triclinic Nd16C2O23 (space group P1) by ML-r2SCAN (remark: without LO-TO splitting) => maximum zone-center phonon frequency (no LO-TO splitting) 1145 cm-1
trigonal Ba3PdHf2O9 (space group P-3m1) by ML-r2SCAN (remark: without LO-TO splitting) => maximum zone-center phonon frequency (no LO-TO splitting) 793 cm-1
cubic Cs2InHfV3O12 (space group P213) by ML-r²SCAN+U (remark: without LO-TO splitting) => maximum zone-center phonon frequency (no LO-TO splitting) 995 cm-1
tetragonal Rb4Mn2PdF12 (space group I41/amd) by ML-r²SCAN+U (remark: without LO-TO splitting) => maximum zone-center phonon frequency (no LO-TO splitting) 608 cm-1
monoclinic La6Hf2Ti4Te7O14 (space group C2/m) by ML-r2SCAN (remark: without LO-TO splitting) => maximum zone-center phonon frequency (no LO-TO splitting) 770 cm-1
SrGaTe2 (space group P21/m) by ML-HSEsol (remark: without LO-TO splitting) => maximum zone-center phonon frequency (no LO-TO splitting) 218 cm-1
monoclinic Cu3(SeO3)2I2 (space group C2/m) by ML-r2SCAN (remark: without LO-TO splitting) => maximum zone-center phonon frequency (no LO-TO splitting) 806 cm-1
KBaInSO6 (space group F-43m) by ML-r2SCAN (remark: without LO-TO splitting) => maximum zone-center phonon frequency (no LO-TO splitting) 866 cm-1